Properties predicted by machine learning (not first-principles results)

crystal, theory, remark, Schottky barrier Φ_n [eV]
PdAs₂ (110) (Pa3̄)/LaLuO₃ (111) (Pnma) interface, ML-r²SCAN+rVV10 with HSE06 band edges, this method failed a lab check, 3.87
Ta (110) (Im3̄m)/BaS₃ (001) (P4̄2₁m) interface, ML-r²SCAN+rVV10 with HSE06 band edges, this method failed a lab check, 0.80
Co (100) (Fm3̄m)/HgCdTe₂ (001) (P4̄m2) [zincblende (100)] interface, ML-r²SCAN+rVV10 with HSE06 band edges, this method failed a lab check, -0.26
LaB₆ (111) (Pm3̄m)/BaS (100) (Fm3̄m) interface, ML-r²SCAN+rVV10 with HSE06 band edges, this method failed a lab check, 0.72
TaN (100) (Fm3̄m)/Sc₄C₃ (100) (I4̄3d) interface, ML-r²SCAN+rVV10 with HSE06 band edges, this method failed a lab check, 0.73
In (101) (I4/mmm)/BiOF (001) (P4/nmm) interface, ML-r²SCAN+rVV10 with HSE06 band edges, this method failed a lab check, 0.46
Sc₂C (0001) (P3̄m1)/YCuO₂ (112̄2) (P6₃/mmc) interface, ML-r²SCAN+rVV10 with HSE06 band edges, this method failed a lab check, 1.39
NbPd₃ (112) (I4/mmm)/ScPdSb (110) (F4̄3m) interface, ML-r²SCAN+rVV10 with HSE06 band edges, this method failed a lab check, 0.39
HfN (100) (Fm3̄m)/GaAs (100) (F4̄3m) interface, ML-r²SCAN+rVV10 with HSE06 band edges, this method failed a lab check, 0.70
Pt (111) (Fm3̄m)/BaCu₂O₂ (112) (I4₁/amd) interface, ML-r²SCAN+rVV10 with HSE06 band edges, this method failed a lab check, 1.56
C2/m TaAs2(20-1) on P-3m1 MgCl2(0001), ML-r²SCAN+rVV10 with HSE06 band edges, this method failed a lab check, 3.08
LaCd (111) (Pm3̄m)/LaOS (110) (Cmce) interface, ML-r²SCAN+rVV10 with HSE06 band edges, this method failed a lab check, 0.66
Nb (110) (Im3̄m)/CdSe (100) (F4̄3m) interface, ML-r²SCAN+rVV10 with HSE06 band edges, this method failed a lab check, 0.16
RhTe (101̄1) (P6₃/mmc)/SnO₂ (110) (P4₂/mnm) interface, ML-r²SCAN+rVV10 with HSE06 band edges, this method failed a lab check, -0.18
P63/mmc Pt2Si3(10-10) on Cmcm BaZnOS(010), ML-r²SCAN+rVV10 with HSE06 band edges, this method failed a lab check, 0.89
ScNi₂ (100) (Fd3̄m)/GdGaO₃ (100) (Pnma) interface, ML-r²SCAN+rVV10 with HSE06 band edges, this method failed a lab check; 4f levels left out, 1.77